{"formula": "Tl3LuO6(1 1 1) surface", "sg": "Ia-3, No. 206", "xc": "ML-r2SCAN meta-GGA", "ionization energy [eV]": 6.19}
{"formula": "BaAgP(0 0 1) surface", "sg": "Cmcm, No. 63", "xc": "ML-r2SCAN+rVV10", "ionization energy [eV]": 3.08}
{"formula": "CaBeS2", "sg": "I-42d", "case": "(310) surface", "xc": "ML-r2SCAN meta-GGA", "ionization energy [eV]": 5.54}
{"formula": "ZnAl2Se4", "sg": "I-42m", "case": "(100) surface", "xc": "ML-r2SCAN+rVV10", "ionization energy [eV]": 6.21}
{"formula": "Cs2Ca12As3I2Cl15(0 1 0) surface", "sg": "Cmmm, No. 65", "xc": "ML-r2SCAN meta-GGA", "ionization energy [eV]": 3.74}
{"formula": "LaSAt", "sg": "R-3m", "case": "(01-12) surface", "xc": "ML-r2SCAN+rVV10", "ionization energy [eV]": 6.01}
{"formula": "P2Br4(1 0 0) surface", "sg": "P2_1/c, No. 14", "xc": "ML-r2SCAN+rVV10", "ionization energy [eV]": 6.10}
{"formula": "BeInAl2GeN5", "sg": "P21", "case": "(001) surface", "xc": "ML-r2SCAN meta-GGA", "ionization energy [eV]": 5.59}
{"formula": "Pt2SiP6", "sg": "P21/c", "case": "(010) surface", "xc": "ML-r2SCAN meta-GGA", "ionization energy [eV]": 5.41}
{"formula": "Mg2Cd2RuO6(3 1 1) surface", "sg": "C2/c, No. 15", "xc": "ML-r2SCAN meta-GGA", "ionization energy [eV]": 4.27}
{"formula": "Sr2OCl2(0 1 0) surface", "sg": "Ibam, No. 72", "xc": "ML-r2SCAN meta-GGA", "ionization energy [eV]": 5.23}
{"formula": "C6H6BrNO(0 0 1) surface", "sg": "P2_1/c, No. 14", "xc": "ML-r2SCAN+rVV10", "ionization energy [eV]": 5.66}
{"formula": "Hg2Sb2S5(1 0 0) surface", "sg": "P2_1, No. 4", "xc": "ML-r2SCAN meta-GGA", "ionization energy [eV]": 5.94}
{"formula": "CsTl2Cl3(10-11) surface", "sg": "P-3m1, No. 164", "xc": "ML-r2SCAN meta-GGA", "ionization energy [eV]": 5.69}
{"formula": "K4ZnOSe2", "sg": "P21/c", "case": "(11-1) surface", "xc": "ML-r2SCAN meta-GGA", "ionization energy [eV]": 3.18}
{"formula": "ZnSnNb2O8(1 0 0) surface", "sg": "C2/c, No. 15", "xc": "ML-r2SCAN meta-GGA", "ionization energy [eV]": 7.02}